{"compound": "Co3FeTi4", "space_group": "No. 123", "system": "neutral V_Ti defect, Ti-rich conditions", "method": "ML-r2SCAN meta-GGA", "E_f [eV]": 2.77}